Estimates, from a fitted model

ML-estimated shear modulus [GPa]
Sr3GeC2, 26
Zr$_4$In, 44
FeSr3Si2, 24
Sr$_3$Gd$_2$S$_5$Cl$_2$, 27
Hf3Fe3Ni2Sn2Mo3, 77
Ta$_{0.54}$V$_{0.46}$C$_{0.98}$ (Fm$\bar{3}$m), 210
BaTbZn$_{13}$, 48
Rb$_2$ZrH$_6$O$_6$, 17
Cr$_2$MgB$_2$, 120
Pb$_{0.97}$Ge$_{0.03}$, 10
Mn$_{2.43}$Fe$_{0.47}$Ca$_{0.102}$Sr$_{0.018}$Al$_{1.98}$Si$_3$O$_{12}$ (Ia$\bar{3}$d), 100
Ta$_4$CoC$_3$, 140
CoCrRh, 110
Na3B6BrS10, 13
BaGd$_2$Al$_2$O$_7$, 90
MgGeAs$_2$, 27
FeRhBi$_3$, 19
DyGeRu2C, 74
BaBr$_{0.05}$I$_{1.95}$, 10
Ru3CuSi6, 100
Ti$_3$GeSi$_2$ (P6$_3$/mmc), 90
Sm2Ge2Se7, 20
Ni$_5$PdC, 70
Dy$_{0.9}$Tb$_{0.1}$AsO$_4$, 58